Formula & Space group & Case & Method & Remark & (1+/0) level relative to the valence band maximum [eV] \\
\hline
Ba2AgInO4 & P4/mbm & interstitial In & ML-DD-RSH-CAM & further charges may be stable & 3.14 \\
Sr2SeO & R-3m & Se vacancy & ML-r²SCAN+rVV10 with HSE06 band edges & further charges may be stable & 2.76 \\